ML-r2SCAN+U gives LiVO(ThO₄) [Pnma] (at a temperature of 300 K) a median group speed of heat-conducting phonon modes of 2.46 km/s.
ML-r2SCAN+rVV10 with HSE06 band edges gives H at an interstitial site in BaPdTe [I4₁md] (at the allowed chemical potentials that minimize its formation energy) (remark: further charges may be stable) a defect formation energy at the valence band maximum (q = -1) of 1.34 eV.
ML-r2SCAN+U+rVV10 shifted to the HSE06 gap predicts that K2PbMnBr6 [R-3] has a n⊥c (λ = 589 nm) of 1.99.
ML-r2SCAN gives TaTi₈MoPt₁₀ [P3m1] an estimated band gap with SOC of 0.00 eV.